{"compound": "Fe5Ni2Ag3S10O40", "space_group": "Pnma", "method": "ML-r²SCAN", "mean sound speed [km/s]": 3.4}
{"compound": "Ba2Ir3Al9", "space_group": "Cmcm", "method": "ML-r²SCAN", "least unscreened plasma energy over polarisations [eV]": 1.9}
{"compound": "C3SiO8", "space_group": "P-4m2", "method": "ML-HSE06+D3", "magnetic moment [μB per atom]": 0.00}
{"compound": "PdAu2Pb2", "space_group": "C2/c", "method": "ML-r²SCAN", "elastic constant (C44) [GPa]": 17}
{"compound": "CsRbNaP", "space_group": "P-3m1", "method": "ML-r2SCAN+rVV10 shifted to the HSE06 gap", "direct absorption at 589 nm [per μm]": 16}
{"compound": "NFe4B", "space_group": "P6/mmm", "method": "ML-r²SCAN", "magnetisation [T]": 1.83}
{"compound": "K2PdP2", "space_group": "Cmcm", "method": "ML-r2SCAN+rVV10 shifted to the HSE06 gap", "refractive index at 589 nm": 3.5}
{"compound": "Ca6NiPt5", "space_group": "Cmmm", "method": "ML-r²SCAN", "resistivity times mean free path along worst axis [×10⁻¹⁶ Ω m²]": 35}
{"compound": "SrAl24GaCo12", "space_group": "R-3m", "method": "ML-r²SCAN", "universal anisotropy index": 0.26}
{"compound": "Cu2NiB2O6", "space_group": "P2221", "method": "ML-r2SCAN+U", "distance to the next conduction band of its spin [eV]": 0.0}
{"compound": "RbInP2S7", "space_group": "C2", "method": "ML-r2SCAN+rVV10 shifted to the HSE06 gap", "Abbe number": 15}
{"compound": "Al9Ni3Ru7Pt3W4", "space_group": "P2", "method": "ML-r²SCAN", "density [g/cm³]": 11}
{"compound": "V4In2CoP6O28", "space_group": "Fd-3m", "method": "ML-r2SCAN+U and HSE06", "highest polar longitudinal frequency [cm-1]": 1190}
{"compound": "Bi3Sn3Ag4", "space_group": "Amm2", "method": "ML-r²SCAN", "least unscreened plasma energy over polarisations [eV]": 4.4}
{"compound": "RhHgRuO6", "space_group": "P42nm", "method": "ML-r²SCAN", "log moment slope with log volume": 1.9}
{"compound": "LaScS4", "space_group": "Immm", "method": "ML-r2SCAN+U and HSE06", "strongest infrared line's intensity [km/mol]": 805}